Machine-learning estimates for possibly hypothetical materials

At the ML-r²SCAN level, amorphous Fe₀.₅₉Ni₀.₂Ta₀.₀₄B₀.₁₇ (remark: a learned potential made the glass; the modulus is about 15% above a fully relaxed glass's) shows a Young's modulus E of 161 GPa.
According to ML-r2SCAN+rVV10, a neutral Te vacancy in In4GeTe4 (space group C2/m) (Te-rich) has an E_f of 1.72 eV.
According to an ML model of a dielectric-dependent hybrid + SOC, KₓNa₁₋ₓTaO₃ (x = 0.5)/YInₓLu₁₋ₓO₃ (x = 0.75), (001) orientation, at the in-plane lattice constant of SrHfO₃ (remark: this method failed a lab check) has a conduction-band offset (second layer minus the first layer) of 1.48 eV.
According to ML-r2SCAN+rVV10, C₈H₁₄Cl₂N₂O₂ (space group P2₁/c, no. 14) has an effective mass of electrons of 5.3 m₀.